Throughout this document, values are a machine-learned model's estimates of what the named functional would produce, not calculations or measurements. Some random noise has been added.

The binding energy (positive if they attract) (between neutral defects) that ML-predicted HSE06 hybrid DFT assigns to a Na interstitial neighboring a substitutional La atom in Ge is 1.7 eV.
The ML-predicted HSE06 hybrid DFT value of the E$_{bind}$ (neutral pair from neutral constituents, positive if bound) for a tantalum–zirconium defect pair ($\mathrm{Ta_{Si}}$–$\mathrm{Zr_{i}}$) in zincblende Si$_{0.5}$Ge$_{0.5}$ (ordered alloy) is 1.9 eV.
For the complex formed when a single vanadium interstitial joins a complex of one vacancy and three Sn on adjoining lattice sites in Si, we find the ML-predicted HSE06 hybrid DFT interstitial binding energy (relative to the existing neutral cluster and a distant neutral interstitial, positive if bound) to be about 2.19 eV.
For the incremental binding energy (separate cluster and interstitial minus the combined complex, all neutral) of interstitial Li attached to the dopant-decorated vacancy Mg3V in diamond-cubic germanium, ML-predicted HSE06 hybrid DFT yields about 1.3 eV.
If ML-predicted HSE06 hybrid DFT is used for Ca on Si's site next to Te on Si's site in diamond cubic Si (Fd-3m), the resulting pairing energy (neutral pair from neutral constituents, positive if bound) is about 2.81 eV.
What does ML-predicted HSE06 hybrid DFT give for the interstitial trapping energy (energy before capture minus energy after, neutral charge states throughout) of the Ti_i defect bound to the P3V cluster in diamond-cubic Ge (Fd-3m)? about 3.3 eV.
[ML-predicted HSE06 hybrid DFT] The pairing energy for neutral defects (positive = bound) for the Ni_Ge-Sc_Ge complex in zinc-blende Si0.5Ge0.5 (F-43m, #216, an ordered alloy) is 0.9 eV.
With ML-predicted HSE06 hybrid DFT, the E_bind (positive if bound) for neutral defects for a complex of a Ca substitutional on Si and a Na substitutional on Ge in zinc-blende SiGe (#216, an ordered alloy) is 3.0 eV.
The total binding energy for a vacant site bordered by two Bi and two Te in substitutional positions in diamond-cubic germanium (No. 227) (remark: all defects neutral), according to ML-predicted HSE06 hybrid DFT, is 7.81 eV.
For the niobium-tellurium pair (Nb(Ge)–Te(Ge)) in diamond-cubic Ge (Fd-3m), the ML-predicted HSE06 hybrid DFT binding energy E_b for neutral pair from neutral constituents (energy cost of separating the pair) is 1.7 eV.
System: the gold-sodium pair (Au$_\text{i}$–Na$_\text{Ge}$) in Ge; functional: ML-predicted HSE06 hybrid DFT; binding energy of the complex for neutral defects (isolated defects minus complex): about 3.4 eV.
ML-predicted HSE06 hybrid DFT pair binding energy for neutral pair from neutral constituents (> 0 is attractive) for a complex of B on the Si site and Br on the Si site in zinc-blende Si₀.₅Ge₀.₅ (modeled as an ordered alloy): 1.47 eV.
Entry for a vacancy decorated with three Sn on adjacent substitutional sites in Si with Cl at an interstitial site attached (remark: all defects neutral): ML-predicted HSE06 hybrid DFT interstitial-to-cluster binding energy = 2.97 eV.
According to ML-predicted HSE06 hybrid DFT, the binding energy (positive if they attract) (between neutral defects) for the (As_Si + Sb_Si) complex in elemental silicon equals 0.06 eV.
Result for a single Mo interstitial attached to a vacancy with one S on neighbouring lattice sites in diamond cubic Si, ML-predicted HSE06 hybrid DFT level, capture energy (drop in energy on adding one neutral interstitial to the neutral cluster): 3.4 eV.
With ML-predicted HSE06 hybrid DFT, the incremental interstitial binding energy for an extra B atom between lattice sites held at a single P4V defect in diamond-cubic Ge (Fd-3m) (remark: all defects neutral) is 2.7 eV.
Within ML-predicted HSE06 hybrid DFT, the pairing energy (neutral defects, energy released on pairing) for a Ge vacancy next to S substituting for Ge (V_{Ge}–S_{Ge}) in zinc-blende SiGe (No. 216, modeled as an ordered alloy) comes to 2.8 eV.
For the Ga–W complex (Ga$_{\mathrm{Ge}}$–W$_{\mathrm{Ge}}$) in zincblende Si$_{0.5}$Ge$_{0.5}$ (modeled as an ordered alloy), we find the ML-predicted HSE06 hybrid DFT association energy (energy cost of separating the pair) for neutral pair from neutral constituents to be 0.39 eV.
